Properties predicted by machine learning for real and hypothetical materials (not calculations)

We ran ML-HSE06 + SOC on the CdSe0.1875S0.8125–InP heterointerface on Zn0.625Cd0.375Se(001) (remark: this method failed a lab check) and found that its valence-band edge of CdS0.8125Se0.1875 above that of InP is -0.76 eV.

When the Ga0.125In0.875As–InP heterointerface on In0.125Ga0.875As(001) is calculated with ML-HSE06 + SOC (remark: this method failed a lab check), the valence-band edge of In0.875Ga0.125As above that of InP is 0.59 eV.